Ca$_2$MgOSn (P4/mmm)
functional: ML-r2SCAN
universal anisotropy index: 0.140